A fitted model's guesses for materials that may not exist

Calculations on Cs2TiN2 (Amm2) with ML-r2SCAN+rVV10 (remark: without LO-TO splitting) yield a maximum zone-center phonon frequency (no LO-TO splitting) of 805 cm⁻¹.
With an ML model of the study of a defect (r2SCAN, against HSE06's band edges), we obtain for interstitial F in YSc3O6 (P21/m) (remark: further charges may be stable) a defect formation energy at mid-gap under the most favorable growth conditions of 2.25 eV.
With ML-r²SCAN, we obtain for BaNb2O4 (Cmm2) a hole effective mass of 0.58 m0.
Calculations on TaTi9As3O23 (Cm) with ML-r2SCAN+U and HSE06 yield an ε(0) of 24.9.
Calculations on ZnB2O4 (Fd-3m) with ML-r²SCAN yield an ε(0) of 8.4.
Calculations on F dissolved in Pt at 900 K with ML-r²SCAN yield a grain-boundary segregation free energy ΔG_seg of -0.57 eV.
Calculations on La4Gd2Pb3Br24 (C2) with ML-r2SCAN+rVV10 yield a formation energy per atom of -1.87 eV atom⁻¹.
With ML-r2SCAN+rVV10, we obtain for C16H20Mo6N6O22Zn (P-1) an elastic shear modulus of 14.4 GPa.
With ML-r2SCAN+U, we obtain for the (001) surface of BaMg5Fe2Ga2O12 (Amm2) an ionization potential of 4.05 eV.
With ML-HSE06, we obtain for BiSc2IrO8 (P1) a predicted band gap of 1.48 eV.
Calculations on Ti3IrAl2 (P-3m1) with ML-r²SCAN yield a predicted band gap of 0.00 eV.
Calculations on InGa7Al24N32 (Cm) with ML-r²SCAN yield a r2SCAN high-frequency relative permittivity of 4.50.
Calculations on LiRhSi2O6 (C2/c) with ML-r2SCAN+rVV10, quasi-harmonic to first order yield an average linear CTE at 300 K (r2SCAN) of 6.9 ppm/°C.
Calculations on amorphous Zn55Ga27In18 oxide with ML-r2SCAN+rVV10 (remark: a learned potential made the glass) yield an E-modulus of 98 GPa.
Calculations on CaNiNb2N4 (Cmcm) with ML-r²SCAN yield an elastic shear modulus of 126 GPa.
With ML-r2SCAN+U, we obtain for Cu5CdPt2O8 (Immm) an elastic shear modulus of 34.1 GPa.
With ML-r2SCAN with HSE06 band edges, we obtain for YRh5/AlN(0001) (remark: this method failed a lab check) an electron injection barrier of 3.04 eV.
Calculations on glassy B:H (53 at.% H, density 1.910 g/cm³) with ML-r2SCAN+rVV10 (remark: a learned potential made the glass) yield a formation energy relative to the pure elements of 0.01 eV atom⁻¹.
Calculations on In0.9375Al0.0625As0.875Sb0.125/GaAs0.1875Sb0.8125 on In0.1875Al0.8125As0.1875Sb0.8125(001) with ML-HSE06+SOC (remark: this method failed a lab check) yield a barrier height for holes going from In0.9375Al0.0625As0.875Sb0.125 to GaAs0.1875Sb0.8125 of -0.45 eV.
Calculations on glassy Ge-Te-Sb-S (33 at.% Te, 24 at.% Sb and 5 at.% S, balance Ge) with ML-r2SCAN+rVV10 (remark: a learned potential made the glass) yield a mass per unit volume of 5.53 g cm⁻³.
With ML-r2SCAN+D3, we obtain for amorphous As9Se91 (remark: a learned potential made the glass) an energy of formation (E_form) of 0.07 eV atom⁻¹.
Calculations on P63/mmc BN(0001) on Fm-3m TiN(100) with ML-r2SCAN+rVV10 (remark: this method failed a lab check) yield a work of separation of 0.52 J m-2.
With ML-r²SCAN, we obtain for amorphous La53Se20Al14V13 oxide (remark: a learned potential made the glass) a predicted E_g (with band tails) of 3.31 eV.
With ML-r²SCAN, we obtain for glassy aluminum titanium silicon oxide (Al0.53Ti0.32Si0.15O1.735) (remark: a learned potential made the glass) a predicted E_g (with band tails) of 3.09 eV.
Calculations on PtZn7Si8As12P4 (P1) with ML-HSE06 yield a predicted band gap of 0.23 eV.
With ML-r²SCAN, we obtain for Ti5Ni6Rh9(01-1) surface (P-1) a vacuum work function of 4.60 eV.
With ML-r²SCAN, we obtain for HfFe3N4 (R3m) a formation energy per atom of -0.52 eV atom⁻¹.
Calculations on orthorhombic V2B3(010) deposited on antifluorite Li2O(110), lattice match 3 with ML-r2SCAN+rVV10 with HSE06 band edges (remark: this method failed a lab check) yield an electron injection barrier of 2.28 eV.
With ML-r²SCAN, we obtain for Pb dissolved in Ir at 850 K a grain-boundary segregation free energy ΔG_seg of -1.28 eV.
With ML-r2SCAN+rVV10, we obtain for amorphous In81Hf19 oxide (remark: a learned potential made the glass) a formation energy relative to the pure elements of -2.20 eV atom⁻¹.
With ML-HSE06, we obtain for Sr3Al3P5 (R-3c) a high-frequency dielectric constant of 6.87.
Calculations on Ga2SiS (I-42d) with ML-HSE06 with spin-orbit coupling where it matters, averaged at 300 K, over all directions yield an average effective mass of holes with the HSE06 hybrid functional of 0.63 m0.